* crystalline Zr₃Ta on top of HfO₂: ML-DFT (r2SCAN) (remark: a learned potential made the glass; this method failed a lab check) effective work function (EWF) 3.60 eV
* BaZnF₄ (space group Cmc2₁), Fᵢ diffusion, ion charge: -1, path: the easiest: ML-r²SCAN+U on a learned potential's paths activation barrier for hopping 0.16 eV
* R-3c Zr3O(0001) on P21/c BaO2H2(001): ML-r²SCAN+rVV10 with HSE06 band edges (remark: this method failed a lab check) n-type Schottky barrier height 1.43 eV
* CaYAgTe₃ (space group Pnma): ML-r²SCAN+rVV10 enthalpy of formation -1.35 eV/atom
* amorphous Y33Al25Si23Ta19 oxide: ML-hybrid DFT (HSE06) (remark: a learned potential made the glass) estimated band gap including tail states 5.26 eV
* LiPtCrO₄ (space group Imma): ML-r²SCAN+U average electron effective mass 1.00 m_0
* URuPd (space group P6̄2m): ML-DFT (r2SCAN) Drude plasma energy ħΩ_p 2.37 eV
* Al₀.₅₆₂₅Ga₀.₄₃₇₅As₀.₃₇₅Sb₀.₆₂₅/In₀.₁₈₇₅Ga₀.₈₁₂₅Sb heterojunction grown on GaSb(110): ML-HSE06 + spin-orbit coupling (remark: this method failed a lab check) VBO (first layer − the second layer) -0.43 eV
* LaY2Ga (space group P4/mmm), (102) surface: ML-DFT (r2SCAN) surface energy σ 0.91 J/m2
* Zr₁₈Al₃Se₂₈S₄ (space group P4/mcc): ML-DFT (r2SCAN) bulk elastic modulus 67 GPa
* Y₆GaS₅ (space group C2/m): ML-r²SCAN+rVV10 Drude plasma energy ħΩ_p 4.34 eV
* Li₂CePN (space group I4/mcm): ML-DFT (r2SCAN) estimated band-gap energy 0.58 eV
* Sr₀.₅Pb₀.₅Zr₀.₂₅Ti₀.₇₅O₃/PbZrO₃ heterojunction grown on KTaO₃(001): an ML model of a dielectric-dependent hybrid + spin-orbit coupling (remark: this method failed a lab check) VBO (first layer − the second layer) 0.06 eV
* amorphous As70La30 oxide: an ML model of a learned potential density (d) 4.49 g/cm^3
* Zr₂Tl₃BiTe₄ (space group P3̄): ML-PBEsol + spin-orbit coupling resistivity ρ at 300 K 88 uOhm cm
* Ra2RhH6 (space group Fm-3m): ML-hybrid DFT (HSE06) estimated band-gap energy 0.00 eV